Within ML-HSE06 with spin–orbit coupling, the InAlAs (In content 31.25%)/InGaP (In content 62.5%) heterojunction, (001) orientation, at the in-plane lattice constant of GaAs (remark: this method failed a lab check) is found to have a conduction band lineup (In0.625Ga0.375P measured from In0.3125Al0.6875As) of -0.21 eV.
Within ML-HSE06 with spin–orbit coupling, the CdSeTe (Te content 37.5%)/MgSeTe (Te content 56.25%) heterojunction, (001) orientation, at the in-plane lattice constant of ZnTe (remark: this method failed a lab check) is found to have a conduction band lineup (MgSe0.4375Te0.5625 measured from CdSe0.625Te0.375) of 1.27 eV.
Within ML-HSE06 with spin–orbit coupling, the In0.25Ga0.75As0.8125P0.1875/GaAsP (P content 81.25%) heterojunction, (001) orientation, at the in-plane lattice constant of Al0.6875Ga0.3125P (remark: this method failed a lab check) is found to have a conduction band lineup (GaAs0.1875P0.8125 measured from In0.25Ga0.75As0.8125P0.1875) of 0.28 eV.
the In0.3125Ga0.6875As0.1875Sb0.8125/In0.5Al0.5As0.625Sb0.375 heterojunction, (110) orientation, at the in-plane lattice constant of GaSb was studied in ML-HSE06 with spin–orbit coupling (remark: this method failed a lab check), where its conduction band lineup (In0.5Al0.5As0.625Sb0.375 measured from In0.3125Ga0.6875As0.1875Sb0.8125) equals 0.06 eV.
the AlGaSb (Al content 31.25%)/InAlAs (In content 81.25%) heterojunction, (001) orientation, at the in-plane lattice constant of GaAs0.6875Sb0.3125 was studied in ML-HSE06 with spin–orbit coupling (remark: this method failed a lab check), where its conduction band lineup (In0.8125Al0.1875As measured from Al0.3125Ga0.6875Sb) equals -0.72 eV.
the InGaAs (In content 37.5%)/AlSb heterojunction, (001) orientation, at the in-plane lattice constant of InP was studied in ML-HSE06 with spin–orbit coupling (remark: this method failed a lab check), where its conduction band lineup (AlSb measured from In0.375Ga0.625As) equals 0.84 eV.
Within ML-HSE06 with spin–orbit coupling, Si0.4375Ge0.5Sn0.0625/Si0.1875Ge0.75Sn0.0625 on Si0.5625Ge0.4375(110) (remark: this method failed a lab check) is found to have a conduction band lineup (Si0.1875Ge0.75Sn0.0625 measured from Si0.4375Ge0.5Sn0.0625) of 0.02 eV.
Within ML-HSE06 with spin–orbit coupling, the In0.3125Al0.5Ga0.1875As/InGaP (In content 68.75%) heterojunction, (001) orientation, at the in-plane lattice constant of In0.375Al0.625As (remark: this method failed a lab check) is found to have a conduction band lineup (In0.6875Ga0.3125P measured from In0.3125Al0.5Ga0.1875As) of -0.19 eV.
Within ML-HSE06 with spin–orbit coupling, the AlGaP (Al content 75%)/InAs heterojunction, (001) orientation, at the in-plane lattice constant of InP (remark: this method failed a lab check) is found to have a conduction band lineup (InAs measured from Al0.75Ga0.25P) of -0.50 eV.
Cd0.4375Mg0.5625Se/Al0.8125Ga0.1875As0.625Sb0.375 on In0.375Al0.625As(001) was studied in ML-HSE06 with spin–orbit coupling (remark: this method failed a lab check), where its conduction band lineup (Al0.8125Ga0.1875As0.625Sb0.375 measured from Cd0.4375Mg0.5625Se) equals 0.60 eV.
Within ML-HSE06 with spin–orbit coupling, the AlGaSb (Al content 75%)/GaSb heterojunction, (001) orientation, at the in-plane lattice constant of In0.625Al0.375As (remark: this method failed a lab check) is found to have a conduction band lineup (GaSb measured from Al0.75Ga0.25Sb) of -0.03 eV.
In0.1875Ga0.8125As0.6875Sb0.3125/In0.375Al0.3125Ga0.3125As0.875Sb0.125 on InP(001) was studied in ML-HSE06 with spin–orbit coupling (remark: this method failed a lab check), where its conduction band lineup (In0.375Al0.3125Ga0.3125As0.875Sb0.125 measured from In0.1875Ga0.8125As0.6875Sb0.3125) equals 0.11 eV.
Within ML-HSE06 with spin–orbit coupling, the ZnSSe (Se content 75%)/AlGaAs (Al content 6.25%) heterojunction, (110) orientation, at the in-plane lattice constant of GaAs (remark: this method failed a lab check) is found to have a conduction band lineup (Al0.0625Ga0.9375As measured from ZnS0.25Se0.75) of 0.03 eV.
InAs0.5P0.5/GaAs0.5625Sb0.4375 on GaSb(001) was studied in ML-HSE06 with spin–orbit coupling (remark: this method failed a lab check), where its conduction band lineup (GaAs0.5625Sb0.4375 measured from InAs0.5P0.5) equals 0.15 eV.
Within ML-HSE06 with spin–orbit coupling, the HgCdTe (Hg content 62.5%)/Hg0.3125Mg0.6875Se0.3125Te0.6875 heterojunction, (001) orientation, at the in-plane lattice constant of Zn0.1875Cd0.8125Te (remark: this method failed a lab check) is found to have a conduction band lineup (Hg0.3125Mg0.6875Se0.3125Te0.6875 measured from Hg0.625Cd0.375Te) of 0.68 eV.
Within ML-HSE06 with spin–orbit coupling, the Si0.75Ge0.21875Sn0.03125/Si heterojunction, (001) orientation, at the in-plane lattice constant of Zn0.9375Cd0.0625S (remark: this method failed a lab check) is found to have a conduction band lineup (Si measured from Si0.75Ge0.21875Sn0.03125) of -0.12 eV.
GaN/Mg0.375Zn0.625O on AlN(10−10) was studied in ML-HSE06 with spin–orbit coupling (remark: this method failed a lab check), where its conduction band lineup (Mg0.375Zn0.625O measured from GaN) equals 0.08 eV.
Within ML-HSE06 with spin–orbit coupling, the InP/AlAsP (P content 75%) heterojunction, (001) orientation, at the in-plane lattice constant of GaAs (remark: this method failed a lab check) is found to have a conduction band lineup (AlAs0.25P0.75 measured from InP) of -0.03 eV.
Within ML-HSE06 with spin–orbit coupling, the InGaAs (In content 75%)/InP heterojunction, (001) orientation, at the in-plane lattice constant of ZnTe (remark: this method failed a lab check) is found to have a conduction band lineup (InP measured from In0.75Ga0.25As) of 0.47 eV.
the ZnSeTe (Te content 50%)/ZnSTe (Te content 56.25%) heterojunction, (110) orientation, at the in-plane lattice constant of GaAs was studied in ML-HSE06 with spin–orbit coupling (remark: this method failed a lab check), where its conduction band lineup (ZnS0.4375Te0.5625 measured from ZnSe0.5Te0.5) equals 0.03 eV.
Within ML-HSE06 with spin–orbit coupling, GaAs0.75P0.25/GaAs0.75P0.125Sb0.125 on GaAs(001) (remark: this method failed a lab check) is found to have a conduction band lineup (GaAs0.75P0.125Sb0.125 measured from GaAs0.75P0.25) of -0.10 eV.
Within ML-HSE06 with spin–orbit coupling, In0.8125Al0.125Ga0.0625As/InAs0.0625P0.9375 on InP(001) (remark: this method failed a lab check) is found to have a conduction band lineup (InAs0.0625P0.9375 measured from In0.8125Al0.125Ga0.0625As) of 0.26 eV.
the In0.1875Al0.625Ga0.1875N/In0.125Al0.125Ga0.75N heterojunction, (0001) orientation, at the in-plane lattice constant of AlN was studied in ML-HSE06 with spin–orbit coupling (remark: this method failed a lab check), where its conduction band lineup (In0.125Al0.125Ga0.75N measured from In0.1875Al0.625Ga0.1875N) equals -0.34 eV.
the InGaAs (In content 50%)/In0.75Ga0.25As0.5625P0.4375 heterojunction, (001) orientation, at the in-plane lattice constant of In0.5625Al0.4375P was studied in ML-HSE06 with spin–orbit coupling (remark: this method failed a lab check), where its conduction band lineup (In0.75Ga0.25As0.5625P0.4375 measured from In0.5Ga0.5As) equals 0.04 eV.
Within ML-HSE06 with spin–orbit coupling, the AlAsSb (Sb content 43.75%)/Cd0.3125Mg0.6875S0.875Te0.125 heterojunction, (001) orientation, at the in-plane lattice constant of InP (remark: this method failed a lab check) is found to have a conduction band lineup (Cd0.3125Mg0.6875S0.875Te0.125 measured from AlAs0.5625Sb0.4375) of -0.37 eV.
Within ML-HSE06 with spin–orbit coupling, the Al0.125Ga0.875As0.5625Sb0.4375/In0.375Al0.625As0.75P0.25 heterojunction, (001) orientation, at the in-plane lattice constant of ZnSe (remark: this method failed a lab check) is found to have a conduction band lineup (In0.375Al0.625As0.75P0.25 measured from Al0.125Ga0.875As0.5625Sb0.4375) of -0.05 eV.
Al0.625Ga0.375As/Hg0.3125Zn0.6875S0.5Se0.5 on GaAs(001) was studied in ML-HSE06 with spin–orbit coupling (remark: this method failed a lab check), where its conduction band lineup (Hg0.3125Zn0.6875S0.5Se0.5 measured from Al0.625Ga0.375As) equals -0.90 eV.
Within ML-HSE06 with spin–orbit coupling, GaAs/AlAs0.125P0.875 on GaAs(110) (remark: this method failed a lab check) is found to have a conduction band lineup (AlAs0.125P0.875 measured from GaAs) of -0.18 eV.
the In0.8125Ga0.1875As0.3125P0.6875/In0.4375Al0.5625As0.3125P0.1875Sb0.5 heterojunction, (001) orientation, at the in-plane lattice constant of InP was studied in ML-HSE06 with spin–orbit coupling (remark: this method failed a lab check), where its conduction band lineup (In0.4375Al0.5625As0.3125P0.1875Sb0.5 measured from In0.8125Ga0.1875As0.3125P0.6875) equals 0.74 eV.
the AlPSb (Sb content 12.5%)/Zn0.625Mg0.375S0.6875Se0.3125 heterojunction, (110) orientation, at the in-plane lattice constant of Ge was studied in ML-HSE06 with spin–orbit coupling (remark: this method failed a lab check), where its conduction band lineup (Zn0.625Mg0.375S0.6875Se0.3125 measured from AlP0.875Sb0.125) equals 0.14 eV.
Al0.125Ga0.875P/Al0.3125Ga0.6875As0.5P0.5 on GaAs(001) was studied in ML-HSE06 with spin–orbit coupling (remark: this method failed a lab check), where its conduction band lineup (Al0.3125Ga0.6875As0.5P0.5 measured from Al0.125Ga0.875P) equals 0.20 eV.
the AlGaP (Al content 87.5%)/ZnS heterojunction, (110) orientation, at the in-plane lattice constant of GaP0.9375Sb0.0625 was studied in ML-HSE06 with spin–orbit coupling (remark: this method failed a lab check), where its conduction band lineup (ZnS measured from Al0.875Ga0.125P) equals 0.25 eV.